ML-r2SCAN predicts that TiCu2Al on α-Ga2O3(0001) has an interfacial energy γ of -2.04 J/m^2.

ML-r2SCAN gives the WNi₄–Ge(110) interface an interfacial energy γ of 0.49 J/m^2.

ML-r2SCAN gives the Ni₅Ga₃–InAlP₂(110) interface an interfacial energy γ of 0.88 J/m^2.

ML-r2SCAN gives the Pt₂Si–CdZnTe₂(110) interface an interfacial energy γ of 0.96 J/m^2.

ML-r2SCAN predicts that the VPd₃–InGaP₂(110) interface has an interfacial energy γ of -0.03 J/m^2.

ML-r2SCAN predicts that the TiAl₃–Cd₂SeTe(110) interface has an interfacial energy γ of 0.97 J/m^2.

ML-r2SCAN gives the FeGe–CdZnTe₂(001) interface an interfacial energy γ of 1.49 J/m^2.

ML-r2SCAN gives the MoN–InP(100) interface an interfacial energy γ of -2.30 J/m^2.

ML-r2SCAN predicts that the Rh₂Si–diamond(100) interface has an interfacial energy γ of 4.28 J/m^2.

ML-r2SCAN gives Re on InAlP2(001) an interfacial energy γ of 1.14 J/m^2.

ML-r2SCAN predicts that the HfZn₂–InAs(110) interface has an interfacial energy γ of 0.43 J/m^2.

ML-r2SCAN predicts that the ZrH–GaAs(100) interface has an interfacial energy γ of -0.52 J/m^2.

ML-r2SCAN gives NbZn3 on ZnO(0001) an interfacial energy γ of 1.04 J/m^2.

ML-r2SCAN predicts that NbPtSi on InAlP2(110) has an interfacial energy γ of 1.18 J/m^2.

ML-r2SCAN gives the Hf₅Ga₃–GaN(101̄0) interface an interfacial energy γ of 0.08 J/m^2.

ML-r2SCAN gives the AuAl₂–AlP(001) interface an interfacial energy γ of 1.12 J/m^2.

ML-r2SCAN predicts that the Nb₅Sb₄–GaP(110) interface has an interfacial energy γ of 0.94 J/m^2.

ML-r2SCAN predicts that the TiCu–4H-SiC(0001) interface has an interfacial energy γ of 1.09 J/m^2.

ML-r2SCAN gives the TaV₂–AlGaAs₂(001) interface an interfacial energy γ of 0.40 J/m^2.

ML-r2SCAN predicts that the NiP₃–AlP(110) interface has an interfacial energy γ of 1.06 J/m^2.

ML-r2SCAN gives the YRh–O-terminated diamond(110) interface an interfacial energy γ of -3.02 J/m^2.

ML-r2SCAN predicts that the ScSe–AlAs(110) interface has an interfacial energy γ of 0.19 J/m^2.

ML-r2SCAN gives the Gd₃Si₅–ZnO(0001̄) interface an interfacial energy γ of -3.69 J/m^2.

ML-r2SCAN predicts that the RhSi–GaN(0001) interface has an interfacial energy γ of 1.56 J/m^2.

ML-r2SCAN predicts that the CoGa–c-BN(001) interface has an interfacial energy γ of 4.13 J/m^2.

ML-r2SCAN predicts that the Nb₃In–CdZnTe₂(001) interface has an interfacial energy γ of 0.66 J/m^2.

ML-r2SCAN predicts that the YTe–Cd₂SeTe(110) interface has an interfacial energy γ of -0.71 J/m^2.

ML-r2SCAN predicts that NiSi2 on H-terminated diamond(110) has an interfacial energy γ of 0.33 J/m^2.

ML-r2SCAN gives the YSe–3C-SiC(100) interface an interfacial energy γ of 1.61 J/m^2.

ML-r2SCAN gives the TiSb₂–Si(100) interface an interfacial energy γ of 1.06 J/m^2.

ML-r2SCAN gives the Pt₂Ga₃–GaAs(110) interface an interfacial energy γ of 0.88 J/m^2.

ML-r2SCAN gives the Ag₃In–c-BN(110) interface an interfacial energy γ of 3.55 J/m^2.